Provenance: each value below was estimated by a machine-learned model emulating the named method, and none was calculated or measured. Some random noise has been added.

The surrogate hybrid DFT (HSE06) number for the pairing energy (positive means attraction) for neutral defects of the complex formed by a fluorine interstitial defect and a vanadium interstitial defect in 2H-molybdenum disulfide (P6_3/mmc, hexagonal) is about 2.7 eV.
Surrogate hybrid DFT (HSE06) binding energy E$_b$ (neutral pair from neutral constituents, positive = bound) for a pair made of the Cu interstitial and the Fe interstitial in zincblende gallium antimonide: 1.2 eV.
If you need the binding energy (positive if they attract) (between neutral defects) for the Te<sub>O</sub>–Zn<sub>Si</sub> center in alpha-quartz silica, surrogate hybrid DFT (HSE06) gives about 3.81 eV.
In the case of a defect pair of La on the Sn site and a Sn vacancy in rutile SnO<sub>2</sub>, the binding energy (positive if they attract) (between neutral defects) from surrogate hybrid DFT (HSE06) is 0.2 eV.
The table lists the surrogate hybrid DFT (HSE06) association energy for neutral pair from neutral constituents (> 0 is attractive) for the tin–gold complex ($\mathrm{Sn_{W}}$–$\mathrm{Au_{i}}$) in 2H-WSe$_2$ as 0.7 eV.
When a vacant N site complexed with a Cr interstitial (Va$_{N}$–Cr$_{i}$) in wurtzite AlN (P6$_3$mc, #186) is treated with surrogate hybrid DFT (HSE06), the binding energy (positive if they attract) (between neutral defects) is 3.0 eV.
Method: surrogate hybrid DFT (HSE06); property: complex binding energy for neutral defects (isolated defects minus complex); structure: Si on S's site next to interstitial Al in zinc-blende ZnS (F-43m); value: 5.0 eV.
Note that the surrogate hybrid DFT (HSE06) binding energy (positive if they attract) (between neutral defects) for a defect pair of a Cu interstitial and Hf at the In position in bixbyite In2O3 (Ia-3) is about -0.1 eV.
